Surrogate-model predictions

| compound | method | remark | result |
|---|---|---|---|
| P6/mmm AlB2(10-11) on P6/mmm SrPd5(10-10) | surrogate r2SCAN+rVV10 | - | work per unit area to separate the interface into two free surfaces 3.61 J/m^2 |
| TaC(100) (Fm-3m)/Er2O2Se(0001) (P-3m1) | surrogate r2SCAN+rVV10 | this method failed a lab check: work of separation | work per unit area to separate the interface into two free surfaces 1.6 J/m^2 |
| Co(0001) on a N-ended Ta2N(11−21) (ε-Fe2N structure) substrate | surrogate r2SCAN+rVV10 | this method has passed no lab check, and failed one on pairs that react | reversible work per unit area to separate the interface into two free surfaces 3.13 J/m^2 |
| Zn(0001) on ScN(001) (rock salt structure) | surrogate r2SCAN+rVV10 | this method failed its lab check | reversible work per unit area to separate the interface into two free surfaces 1.1 J/m^2 |
| Pb(111) (Fm-3m)/PtAs2(110) (Pa-3) | surrogate r2SCAN+rVV10 | this method failed a lab check: work of separation | work per unit area to separate the interface into two free surfaces 1.38 J/m^2 |
| PdCoO2(0001) (R-3m)/Co(111) (Fm-3m) | surrogate r2SCAN+rVV10 | - | work per unit area to separate the interface into two free surfaces 4.57 J/m^2 |
| Ce(111) on an YPO4(100) (zircon structure) substrate | surrogate r2SCAN+rVV10 | this method failed a lab check: a work of adhesion's change between two substrates | reversible work per unit area to separate the interface into two free surfaces 1.27 J/m^2 |
| Fm-3m Co2FeSi(110) on P63/mcm Zr5Si3(10-10) | surrogate r2SCAN+rVV10 | - | work per unit area to separate the interface into two free surfaces 3.87 J/m^2 |
| P63/mmc Sr(0001) on Pm-3m RuAl(110) | surrogate r2SCAN+rVV10 | - | work per unit area to separate the interface into two free surfaces 2.21 J/m^2 |
| PbCl2(001) (Pnma)/LiF(100) (Fm-3m) | surrogate r2SCAN+rVV10 | - | work per unit area to separate the interface into two free surfaces 0.26 J/m^2 |
| ZnS(110) (F-43m)/ScNiBi(110) (F-43m) | surrogate r2SCAN+rVV10 | - | work per unit area to separate the interface into two free surfaces 0.98 J/m^2 |
| Ni3Sn4(20-1) (C2/m)/Pt2B(0001) (P63/mmc) | surrogate r2SCAN+rVV10 | - | work per unit area to separate the interface into two free surfaces 3.01 J/m^2 |